Surrogate-model predictions for known or invented materials (not simulated directly).

[ML-DFT (r2SCAN)] LiVSeS (P63mc): shear modulus = 42.4 GPa